Properties predicted by machine learning for possibly hypothetical materials:

- Sn3Au deposited on amorphous Al2O3: ML-DFT-r2SCAN (remark: a learned potential made the glass; this method failed a lab check) effective gate work function φ_m,eff 4.28 eV
- hafnium zirconium aluminum oxynitride glass (Zr/(Hf+Zr+Al) = 0.33, Al/(Hf+Zr+Al) = 0.3, N/(N+O) = 0.42): ML-r2SCAN+rVV10 (remark: a learned potential made the glass) Young's modulus 158 GPa
- In0.9375Ga0.0625As/In0.5625Ga0.4375As, (001) orientation, at the in-plane lattice constant of InP: ML-HSE06+SOC (remark: this method failed a lab check) valence-band offset (In0.9375Ga0.0625As minus In0.5625Ga0.4375As) 0.12 eV
- TcCl3 bilayer: ML-r2SCAN+rVV10 (remark: this method failed a lab check) work of separation 0.226 J m⁻²
- I4/mcm Mo5Ge3(101)/I-42d CuGaS2(110) stack: ML-r2SCAN+rVV10 (remark: this method failed a lab check) work of separation 1.94 J m⁻²
- Ba2 Ge1 S1 Te4 [Cmcm]: ML-r2SCAN+rVV10 (remark: without LO-TO splitting) highest optical phonon frequency at Γ 309 cm-1
- Hf2 Pd1 [Fm-3m]: ML-DFT-r2SCAN compression modulus 141 GPa
- Hf0.76Lu0.24O1.88 glass: ML-r2SCAN+rVV10 (remark: a learned potential made the glass) mass density 9.44 g/cm^3
- C15H12ClN3O [P-1]: ML-r2SCAN+rVV10 elastic shear modulus 5.3 GPa
- Si0.53Sb0.22S0.25 glass: ML-r2SCAN+rVV10 (remark: a learned potential made the glass) Young's modulus 51.3 GPa
- Ba1 Bi1 F1 Mg1 [P4/nmm], Ni_Mg defect: ML-r2SCAN+rVV10 with HSE06 band edges (remark: further charges may be stable) donor level (+1/0) above E_v 0.07 eV
- Bi1 Ti1 [Pm-3m]: ML-DFT-r2SCAN room-temperature resistivity 56 μΩ-cm
- Mn3 Pd2 [P2/m]: ML-DFT-r2SCAN estimated VBM–CBM gap 0.00 eV
- Ag1 Cs1 I2 [C2/m]: ML-r2SCAN+rVV10 estimated VBM–CBM gap 2.96 eV
- Fd-3m ZrMo2(100)/R-3c LaAlO3(0001) stack: ML-r2SCAN+rVV10 with HSE06 band edges (remark: this method failed a lab check) E_c − E_F at the interface 1.06 eV
- 1L-PdSe2 in contact with Td-WTe2: ML-r2SCAN+rVV10 with HSE06 band edges (remark: this method failed a lab check) E_c − E_F at the interface 1.09 eV